These calculated values have been blurred a little, so none is exact

crystal & symmetry & system & theory & remark & result \\
\hline
sapphire (alumina) & - & Ca$_{Al}$–Ge$_{Al}$ & approximate HSE06 & - & (+1/+2) CTL below the CBM 7.47 eV \\
m-hafnium oxide & - & La$_{Hf}$–Cu$_{i}$ & approximate HSE06 & - & (+1/+2) CTL below the CBM 4.69 eV \\
4H-silicon carbide & P6$_{3}$mc, #186 & Ga$_{Si}$–Ga$_{Si}$ & approximate HSE06 & - & (-2/-1) CTL below the CBM 2.18 eV \\
2H-molybdenum disulfide & - & Re$_{Mo}$–V$_{Mo}$ & approximate HSE06 & Re_Mo–v_Mo(-3) may not be converged; at or just beyond a band edge in HSE06 & (-3/-2) CTL below the CBM 0.5 eV \\